Estimated by a model fitted to DFT

Task: estimate the ML-r²SCAN+rVV10 result for ThN(100) on BiOI(001) (remark: this method failed a lab check: work of separation).
Answer: work of separation 0.99 J/m^2

Task: estimate the ML-r²SCAN+rVV10 result for V(100) on cubic LaAlO3(110) (remark: this method failed a lab check: work of separation).
Answer: work of separation 1.97 J/m^2

Q: What does ML-r²SCAN+rVV10 give for CoGe2(111) on PdHg(111)?
A: The work of separation is 2.19 J/m^2.

Q: What does ML-r²SCAN+rVV10 give for NbSi2(10-10) on Na(110)?
A: The work of separation is 1.32 J/m^2.

Q: What does ML-r²SCAN+rVV10 give for CaTe(100) on Ca4Bi2O(001)?
A: The work of separation is 0.94 J/m^2.

Q: What does ML-r²SCAN+rVV10 give for LiPd(10-11) on cubic GeTe(111) (remark: this method failed a lab check: work of separation)?
A: The work of separation is 1.75 J/m^2.

Q: What does ML-r²SCAN+rVV10 give for Pt2Si3(10-10) on LaRh(010)?
A: The work of separation is 2.83 J/m^2.

Q: What does ML-r²SCAN+rVV10 give for Nb4AlC3(0001) on GaSb(110) (remark: this method failed a lab check: work of separation)?
A: The work of separation is 2.52 J/m^2.

Task: estimate the ML-r²SCAN+rVV10 result for Ti5Si4(100) on BaH2(001) (remark: this method failed a lab check: work of separation).
Answer: work of separation 1.37 J/m^2

Task: estimate the ML-r²SCAN+rVV10 result for RhTe(10-10) on AuZn(111).
Answer: work of separation 1.5 J/m^2

Task: estimate the ML-r²SCAN+rVV10 result for CoSi(100) on InGaSb2(100) [zincblende (110)] (remark: this method failed a lab check: work of separation).
Answer: work of separation 1.37 J/m^2

Q: What does ML-r²SCAN+rVV10 give for P63/mmc Pt2Si3(10-10) on I-42d MgGeP2(001) (remark: this method failed a lab check: work of separation)?
A: The work of separation is 1.58 J/m^2.

Q: What does ML-r²SCAN+rVV10 give for InGaAs2(100) [zincblende (110)] on Mg3Sb2(0001)?
A: The work of separation is 0.9 J/m^2.

Task: estimate the ML-r²SCAN+rVV10 result for NbO(100) on MgSiAs2(101) (remark: this method failed a lab check: work of separation).
Answer: work of separation 2.4 J/m^2

Q: What does ML-r²SCAN+rVV10 give for P63/mmc Zr(10-11) on F-43m CdS(110) (remark: this method failed a lab check: work of separation)?
A: The work of separation is 2.63 J/m^2.

Q: What does ML-r²SCAN+rVV10 give for an Ag(001) coating on SiC(11−20) (4H type) (remark: this method failed its lab check)?
A: The work of separation is 1.89 J/m^2.

Q: What does ML-r²SCAN+rVV10 give for Mo2C(010) on Yb(110)?
A: The work of separation is 2.73 J/m^2.

Task: estimate the ML-r²SCAN+rVV10 result for RuSi(100) on MgWO4(010).
Answer: work of separation 0.93 J/m^2

Task: estimate the ML-r²SCAN+rVV10 result for Tm(0001) on hexagonal CdS(10-10) (remark: this method failed a lab check: work of separation).
Answer: work of separation 2.18 J/m^2

Q: What does ML-r²SCAN+rVV10 give for a Ru(0001) coating on FeB-structured ZrSi(111) (remark: this method has passed no lab check, and failed one on pairs that react)?
A: The work of separation is 4.08 J/m^2.

Task: estimate the ML-r²SCAN+rVV10 result for Pm-3m ZrRh3(110) on Fd-3m Si(100) (remark: this method failed a lab check: work of separation).
Answer: work of separation 4.83 J/m^2

Task: estimate the ML-r²SCAN+rVV10 result for ScS(100) on NaAlF4(010) (remark: this method failed a lab check: work of separation).
Answer: work of separation 0.26 J/m^2

Q: What does ML-r²SCAN+rVV10 give for ScAl3(110) on LiPd(10-10)?
A: The work of separation is 3.75 J/m^2.

Task: estimate the ML-r²SCAN+rVV10 result for Sr2Nb2O7(010) on Ba2ZnO3(001).
Answer: work of separation 0.71 J/m^2

Q: What does ML-r²SCAN+rVV10 give for Pt6Si5(001) on hexagonal YSi2(11-20)?
A: The work of separation is 2.56 J/m^2.

Q: What does ML-r²SCAN+rVV10 give for Lu2O3(100) on Ca4Bi2O(001)?
A: The work of separation is 1.42 J/m^2.

Q: What does ML-r²SCAN+rVV10 give for CrB(021) on polar orthorhombic ZrO2(110) (remark: this method failed a lab check: work of separation)?
A: The work of separation is 2.97 J/m^2.

Q: What does ML-r²SCAN+rVV10 give for TaC(100) on Ni3C(10-14)?
A: The work of separation is 3.47 J/m^2.

Q: What does ML-r²SCAN+rVV10 give for Fd-3m HfW2(111) on Pmmn Cu3Sn(100)?
A: The work of separation is 3.81 J/m^2.

Q: What does ML-r²SCAN+rVV10 give for P63/mmc Pt2B(0001) on I41/amd YPO4(110) (remark: this method failed a lab check: work of separation)?
A: The work of separation is 0.97 J/m^2.

Q: What does ML-r²SCAN+rVV10 give for AlAs(100) on LaSeF(10-10)?
A: The work of separation is 1.16 J/m^2.

Q: What does ML-r²SCAN+rVV10 give for FeAl6(111) on Li(100)?
A: The work of separation is 1.72 J/m^2.